Machine-learning estimates, not calculations

## cubic AgBr(100) covered by hexagonal Nb2GaC(0001)
surrogate r²SCAN+rVV10 results
remark: this method failed a lab check: work of separation
interfacial work of separation: 2.24 J m⁻²

## tetragonal Ni3P(101) covered by cubic Ca(110)
surrogate r²SCAN+rVV10 results
interfacial work of separation: 2.72 J m⁻²

## tetragonal MgF2(110) covered by orthorhombic K2Se3(110)
surrogate r²SCAN+rVV10 results
interfacial work of separation: 0.47 J m⁻²

## hexagonal Tc(10-10) covered by cubic ZrMo2(111)
surrogate r²SCAN+rVV10 results
interfacial work of separation: 5.27 J m⁻²

## tetragonal AlInP2(100) [zincblende (110)] covered by tetragonal Pd4Se(001)
surrogate r²SCAN+rVV10 results
remark: this method failed a lab check: work of separation
interfacial work of separation: 2.85 J m⁻²

## tetragonal TaO2(100) covered by cubic Pt(111)
surrogate r²SCAN+rVV10 results
interfacial work of separation: 2.41 J m⁻²

## CaSnO3(001) (orthorhombic perovskite type)/Sr(001) interface
surrogate r²SCAN+rVV10 results
remark: this method failed a lab check: a work of adhesion's change between two substrates
interfacial work of separation: 2.34 J m⁻²

## Fd-3m Si(110) on Pm-3m SrTiO3(100)
surrogate r²SCAN+rVV10 results
interfacial work of separation: 1.52 J m⁻²

## cubic YZn(110) covered by cubic Nb3Au(100)
surrogate r²SCAN+rVV10 results
interfacial work of separation: 3.27 J m⁻²

## Pm-3m TbHg(111) on I41/amd NbBO4(110)
surrogate r²SCAN+rVV10 results
remark: this method failed a lab check: work of separation
interfacial work of separation: 2.46 J m⁻²

## I-4 ZnGa2Se4(100) on Pna21 CdP2(100)
surrogate r²SCAN+rVV10 results
interfacial work of separation: 0.29 J m⁻²

## cubic Nb3Al2C(110) covered by cubic MgAg(110)
surrogate r²SCAN+rVV10 results
interfacial work of separation: 2.32 J m⁻²